Calculated results with some random noise added

## HZO (HfZrO4) (Pc), V_Hf defect, ordered alloy structure
approximate DFT-HSE06 results
remark: v_Hf(0) can rearrange into a lower defect; the host may rearrange around v_Hf(0); the host may rearrange around v_Hf(-1); v_Hf can rearrange into a lower defect
(0/−1) acceptor level above the valence band: 1.18 eV

## ZnO (P63mc), Ni migration by the interstitial mechanism, wurtzite, charge +2, unpaired electrons: 2
approximate DFT-r2SCAN results
energy barrier for migration within the (0 0 1) plane: 0.82 eV

## beta-Si3N4 (P63/m), C on Si's site next to C on Si's site
approximate DFT-HSE06 results
binding energy Eb for C_Si^{×} + C_Si^{•} ⇌ (C_Si–C_Si)^{•} (positive = bound): 0.7 eV

## beta-gallium oxide (C2/m), (C_O–Ga_i) defect complex
approximate DFT-HSE06 results
remark: at or just beyond a band edge in HSE06
(+1/−1) transition level above the valence band: 4.82 eV

## α-quartz GeO2 (P3121), F on O's site next to a vacancy of Ge
approximate DFT-HSE06 results
remark: F_O–v_Ge(+1) can rearrange into a lower defect; F_O–v_Ge can rearrange into a lower defect
(+1/0) donor level below the conduction band: 3.13 eV

## 4H-SiC (P63mc), B on C's site next to Be on Si's site
approximate DFT-HSE06 results
remark: B_C–Be_Si(+2) can rearrange into a lower defect; B_C–Be_Si(+2) has rearranged away from the named sites; B_C–Be_Si can rearrange into a lower defect
(+2/−1) transition level above the valence band: 0.65 eV

## α-alumina, (N_O–Cu_i) defect complex
approximate DFT-HSE06 results
binding energy Eb for N_O^{×} + Cu_i^{••} ⇌ (N_O–Cu_i)^{••} (positive = bound): 0.76 eV

## wurtzite gallium nitride (P6_3mc), (Si_Ga–V_N) defect complex
approximate DFT-HSE06 results
binding energy Eb for Si_Ga^{•} + V_N^{•} ⇌ (Si_Ga–V_N)^{••} (positive = bound): -1.61 eV

## InGaZnO4 (P2/m), Al on Ga's site next to N on O's site, an ordered alloy
approximate DFT-HSE06 results
binding energy Eb for Al_Ga^{×} + N_O′ ⇌ (Al_Ga–N_O)′ (positive = bound): -0.58 eV

## cubic Sc2O3 (Ia-3), N on O's site next to N on O's site
approximate DFT-HSE06 results
(+3/+2) triple donor level below the conduction band: 3.95 eV

## zinc-blende aluminum arsenide, (C_As–V_As) defect complex
approximate DFT-HSE06 results
binding energy Eb for EF = Ev + Eg/2 (positive = bound): 0.6 eV

## hexagonal lanthanum oxide, (Hf_La–V_La) defect complex
approximate DFT-HSE06 results
(−2/−3) triple acceptor level above the valence band: 4.82 eV

## zircon-type hafnium silicate, (N_O–H_i) defect complex
approximate DFT-HSE06 results
binding energy Eb for N_O^{•} + H_i^{•} ⇌ (N_O–H_i)^{••} (positive = bound): 0.58 eV

## bixbyite indium oxide, (Ge_In–Mo_In) defect complex
approximate DFT-HSE06 results
(+4/+3) transition level above the valence band: 1.74 eV

## zinc-blende ZnS, Ni_i migration, charge state 0
approximate DFT-r2SCAN results
migration barrier for 3D diffusion: 0.08 eV

## baddeleyite-type hafnium oxide, (V_Hf–V_O) defect complex
approximate DFT-HSE06 results
remark: v_Hf–v_O(-4) may not be converged; v_Hf(-4) may not be converged
binding energy Eb for n-type limit, EF = Ec (positive = bound): 0.05 eV

## zircon (ZrSiO4), (F_O–N_O) defect complex
approximate DFT-HSE06 results
(+2/+1) double donor level above the valence band: 1.75 eV

## h-boron nitride, (Si_B–V_B) defect complex
approximate DFT-HSE06 results
remark: Si_B–v_B(-3) may not be converged; v_B can rearrange into a lower defect
binding energy Eb for Si_B′ + V_B′′ ⇌ (Si_B–V_B)′′′ (positive = bound): 1.68 eV

## α-quartz silica, Cu_i migration, charge state +1
approximate DFT-r2SCAN results
migration energy along [0 0 1]: 0.4 eV

## α-calcium fluoride, (Y_Ca–H_i) defect complex
approximate DFT-HSE06 results
binding energy Eb for neutral defects (positive = bound): 3.76 eV

## ZnSe (F-43m), Ti migration by the interstitial mechanism, zinc-blende, charge +2, unpaired electrons: 2
approximate DFT-r2SCAN results
remark: The search reached its limit of time before it had tried every likely hop, so a lower path is likelier than usual
migration barrier for 3D diffusion: 1.29 eV

## zinc-blende gallium arsenide (F-43m), (N_As–H_i) defect complex
approximate DFT-HSE06 results
binding energy Eb for N_As^{×} + H_i^{•} ⇌ (N_As–H_i)^{•} (positive = bound): 1.09 eV

## diamond cubic silicon, (In_Si–O_i) defect complex
approximate DFT-HSE06 results
binding energy Eb for EF = Ev + Eg/2 (positive = bound): -0.1 eV

## rutile titanium dioxide, Fe_i migration, charge state +3, unpaired electrons: 3
approximate DFT-HSE06 results
remark: The test that the top is a first-order saddle didn't settle; If the spin changes on the way, to 5 unpaired electrons, the barrier in r2SCAN could be as low as 0.20 eV; In HSE06 the form with 5 unpaired electrons is 0.30 eV lower, and its own barrier is 0.24 eV
migration energy along [0 0 1]: 0.46 eV